Machine-learning estimates, not calculations

compound  symmetry  case  theory  remark  result
InGaZnO4  P2/m  interstitial Fe atom directly beside a single S atom replacing O, an ordered alloy  surrogate HSE06  shallow levels aren't counted  transition level below conduction band (+5/+4) 2.59 eV
4H-SiC  P63mc  Ni_i interstitial beside boron on the carbon site  ML-HSE06  -  fixed-charge binding energy for B_C(-1) + Ni_i(+1) → B_C–Ni_i(0) 1.26 eV
HfZrO4  Pc  nearest-neighbor pair of a vacancy on the oxygen site and magnesium substituting for zirconium, an ordered alloy  ML-estimated HSE06  shallow levels aren't counted  E(+2/0) − E_VBM 1.04 eV
ZrO2  P42/nmc  migration of interstitial Fe, tetragonal, charge +1  estimated HSE06  -  hopping barrier for long-range diffusion 2.01 eV
diamond  -  nearest-neighbor pair of Ti replacing a C atom and substitutional S on the C sublattice  estimated HSE06  -  binding energy in the neutral charge state 1.26 eV
diamond cubic Si  Fd-3m  Cl interstitial and substitutional Pd on the Si site side by side  estimated HSE06  -  binding energy of the -1 complex 1.34 eV
α-Al2O3  -  Hf_Al-Li_i complex  ML-predicted HSE06  -  Fermi-level-dependent binding energy at the conduction band's bottom 1.65 eV
wurtzite ZnO  -  extra C atom between lattice sites as a nearest neighbour of the V_Zn defect  surrogate HSE06  shallow levels aren't counted  position of the +2/+1 level above the VBM 0.33 eV
tetragonal rutile SnO2  -  N on O's site next to Sr on Sn's site  estimated HSE06  shallow levels aren't counted  transition level above valence band (+4/+3) 0.56 eV
2H-WSe2  P63/mmc  As on W's site next to interstitial Fe  surrogate HSE06  shallow levels aren't counted  (+1/0) level measured from the valence band maximum 0.98 eV
La2O3  P-3m1  vacancy-mediated Si_O (V_O partner) carrying total charge 0, hexagonal  ML-r2SCAN  -  activation energy for migration 2.14 eV
litharge-type SnO  -  complex of F at a site normally held by O and C occupying one O site at nearest-neighbour separation  ML-predicted HSE06  -  neutral-state association energy 0.11 eV